Crystal & Symmetry & Functional & Daylight transmission at 10 nm thickness [%] \\
\hline
WBi5 & R-3c & ML-r2SCAN & 14.4 \\
Th$_{2}$Pd$_{2}$C$_{3}$ & Pnnm & ML-r2SCAN & 33.1 \\
Mn$_{4}$Nb$_{4}$V$_{3}$In & Amm2 & ML-r2SCAN & 16.9 \\
YbRhB4 & Pbam & ML-r2SCAN & 29.2 \\
TiNiCu & I4mm & ML-r2SCAN & 18.5 \\
Ag$_{2}$Au$_{2}$In & C2/m & ML-r2SCAN & 34.4 \\
Ca$_{2}$Pt$_{2}$Si & Fdd2 & ML-r2SCAN & 36.8 \\
PuNbNi$_{2}$Pd$_{2}$Pt$_{2}$ & I-42d & ML-r2SCAN & 14.4 \\
Mg$_{10}$TcPt$_{2}$ & R-3m & ML-r2SCAN & 22.5 \\
Mn2Rh5ZnB2 & P4/mbm, tetragonal & ML-r2SCAN & 24.1 \\
La$_{2}$Ir$_{3}$PtSn$_{4}$ & Cm & ML-r2SCAN & 33.3 \\
Pd$_{2}$Pt$_{9}$Cu & P4/mmm & ML-r2SCAN & 18.2 \\
CaLaZnIn & I-4m2 & ML-r2SCAN & 21.2 \\
Mg$_{2}$Ag$_{3}$In$_{4}$ & C2/m & ML-r2SCAN & 17.0 \\
AgAu$_{3}$AlGe & P2$_{1}$/m & ML-r2SCAN & 19.2 \\
Mg$_{3}$Te$_{6}$PSe$_{4}$S$_{15}$ & I4/mmm & ML-r2SCAN+rVV10 & 45.2 \\